Estimates for ideal, clean interfaces

crystal & method & remark & W$_{sep}$ [J/m²] \\
\hline
β-Ag$_2$MoO$_4$ (111)/hexagonal zinc oxide (0001)A interface & ML-predicted r2SCAN+rVV10 & - & 1.2 \\
I41/amd LuPO4(100) on F-43m GaSb(110) & ML-predicted r2SCAN+rVV10 & - & 0.6 \\
MAX-phase Zr$_2$InN (0001)/tetragonal Y$_2$BiO$_2$ (101) interface & ML-predicted r2SCAN+rVV10 & - & 2.4 \\
hexagonal cobalt (0001)/α2-Ti$_3$Al (0001) interface & ML-predicted r2SCAN+rVV10 & - & 4.8 \\
monoclinic tantalum trisulfide (10-2)/tetragonal Mn$_2$Au (001) interface & ML-predicted r2SCAN+rVV10 & - & 2.1 \\
hexagonal tungsten mononitride (10-12)/tetragonal strontium hydride chloride (001) interface & ML-predicted r2SCAN+rVV10 & this method failed a lab check: work of separation & 0.6 \\
Cmcm Fe3Al2Si4(010) on Fd-3m Lu2Sn2O7(110) & ML-predicted r2SCAN+rVV10 & this method failed a lab check: work of separation & 2.5 \\
lead (001) in contact with hafnium germanate (112) & ML-predicted r2SCAN+rVV10 & this method failed a lab check: a work of adhesion's change between two substrates & 0.9 \\
rock-salt mercury polonide (100)/α-Mg$_3$Sb$_2$ (10-11) interface & ML-predicted r2SCAN+rVV10 & this method failed a lab check: work of separation & 0.8 \\
P63/mmc Nb4AlC3(0001) on R-3m Ba3P2O8(0001) & ML-predicted r2SCAN+rVV10 & this method failed a lab check: work of separation & 0.4 \\
copper (001) in contact with tungsten monoboride (110) & ML-predicted r2SCAN+rVV10 & this method has passed no lab check, and failed one on pairs that react & 3.2 \\
Fm-3m ZrC(100) on Pmmn RuB2(110) & ML-predicted r2SCAN+rVV10 & - & 3.3 \\
orthorhombic Zr$_3$AlN (010)/orthorhombic cesium peroxide (011) interface & ML-predicted r2SCAN+rVV10 & this method failed a lab check: work of separation & 0.3 \\
P63/mmc MnBi(10-10) on I4/mcm Nb5Si3(110) & ML-predicted r2SCAN+rVV10 & - & 2.2 \\
tetragonal Pd$_4$Se (001)/antifluorite sodium telluride (110) interface & ML-predicted r2SCAN+rVV10 & this method failed a lab check: work of separation & 1.3 \\
C15 HfMo$_2$ (100)/tetragonal Sr$_2$ZnN$_2$ (001) interface & ML-predicted r2SCAN+rVV10 & this method failed a lab check: work of separation & 3 \\
hexagonal ruthenium (10-10)/tetragonal lanthanum oxytelluride (101) interface & ML-predicted r2SCAN+rVV10 & this method failed a lab check: work of separation & 1.3 \\
I4/mcm V5Si3(110) on P4/mmm CoPt(101) & ML-predicted r2SCAN+rVV10 & - & 4.8 \\
orthorhombic strontium hafnate (001)/orthorhombic barium zinc fluoride (010) interface & ML-predicted r2SCAN+rVV10 & - & 1.1 \\
lanthanum (111) in contact with B-terminated magnesium diboride (0001) & ML-predicted r2SCAN+rVV10 & this method has passed no lab check, and failed one on pairs that react & 4.4 \\
fcc cobalt (111)/triclinic Te$_3$SeO$_8$ (001) interface & ML-predicted r2SCAN+rVV10 & this method failed a lab check: work of separation & 1.5 \\
P63/mmc Cd(0001) on Pnma IrGe(011) & ML-predicted r2SCAN+rVV10 & - & 1.6 \\
tetragonal lanthanum oxyfluoride (100)/triclinic Te$_3$SeO$_8$ (001) interface & ML-predicted r2SCAN+rVV10 & - & 0.5 \\
Pm-3n V3Sb(111) on I41/a HfGeO4(112) & ML-predicted r2SCAN+rVV10 & this method failed a lab check: work of separation & 3 \\
orthorhombic dicobalt silicide (001)/hexagonal copper(II) sulfide (0001) interface & ML-predicted r2SCAN+rVV10 & - & 2.2 \\
fcc silver (111)/rock-salt thorium monophosphide (100) interface & ML-predicted r2SCAN+rVV10 & - & 1.6 \\
trigonal lanthanum oxide (0001)/α-AlAsO$_4$ (0001) interface & ML-predicted r2SCAN+rVV10 & - & 1.3 \\
orthorhombic Fe$_3$Al$_2$Si$_4$ (010)/bcc vanadium (110) interface & ML-predicted r2SCAN+rVV10 & - & 3.8 \\
fluorite-type nickel disilicide (110)/tetragonal Cu$_2$HgGeS$_4$ (001) interface & ML-predicted r2SCAN+rVV10 & this method failed a lab check: work of separation & 0.8 \\
Cu$_3$Au (111) in contact with TiAl-terminated Ti$_3$AlN (001) & ML-predicted r2SCAN+rVV10 & this method has passed no lab check, and failed one on pairs that react & 3 \\
cubic lanthanum (111)/cubic LaMg$_2$ (111) interface & ML-predicted r2SCAN+rVV10 & - & 1.9 \\
rhombohedral bismuth (0001)/cubic HfRu (110) interface & ML-predicted r2SCAN+rVV10 & - & 1.8 \\